Pd2B/GaN(0001) Schottky junction; ML-DFT (r2SCAN); specific interfacial energy 1.26 J/m^2
Hf2Si on GaP(001); ML-DFT (r2SCAN); specific interfacial energy 0.45 J/m^2
YTe on ZnTe(110); ML-DFT (r2SCAN); specific interfacial energy -0.40 J/m^2
HfSn/ZnS(110) Schottky junction; ML-DFT (r2SCAN); specific interfacial energy -0.06 J/m^2